1. Rb2Ga3SbO8 (R-3m, no. 166): ML-r2SCAN + spin-orbit coupling valence spin splitting 0.00 meV
2. LiNb3Sb3IrOs2 (R-3, no. 148): ML-r2SCAN + spin-orbit coupling valence spin splitting 0.07 meV
3. Sr3YSb2N (Immm): ML-r2SCAN + spin-orbit coupling valence spin splitting 0.00 meV
4. BiSb3O6 (P-1, no. 2): ML-r2SCAN + spin-orbit coupling valence spin splitting 0.00 meV
5. C6H12F2GeSe2 (Cmc21): ML-r2SCAN + spin-orbit coupling valence spin splitting 5.41 meV
6. TlSnBrF2 (P2_1/m, no. 11): ML-r2SCAN + spin-orbit coupling valence spin splitting 0.00 meV
7. CrSn3(NbO4)6 (R3): ML-r2SCAN + spin-orbit coupling valence spin splitting 0.19 meV
8. BiLaBr6 (C2, no. 5): ML-r2SCAN + spin-orbit coupling valence spin splitting 48.48 meV
9. Rb3MgCd2Cl9 (P-3m1): ML-r2SCAN + spin-orbit coupling valence spin splitting 0.00 meV
10. Ga2Te3 (P6_3/m, no. 176): ML-r2SCAN + spin-orbit coupling valence spin splitting 0.00 meV
11. Ba9Sr3Zn3Sn2P14 (P-1, no. 2): ML-r2SCAN + spin-orbit coupling valence spin splitting 0.00 meV
12. NaSrP (P4/nmm, no. 129): ML-r2SCAN + spin-orbit coupling valence spin splitting 0.00 meV
13. NaRb2CuO2 (I4/mmm, no. 139): ML-r2SCAN + spin-orbit coupling valence spin splitting 0.00 meV
14. PbCa2HfS6 (R3, no. 146): ML-r2SCAN + spin-orbit coupling valence spin splitting 14.56 meV
15. C6H12Br2GeSe2 (Cmc2_1, no. 36): ML-r2SCAN + spin-orbit coupling valence spin splitting 10.83 meV
16. C6H4BrNaNO2 (C2/c, no. 15): ML-r2SCAN + spin-orbit coupling valence spin splitting 0.00 meV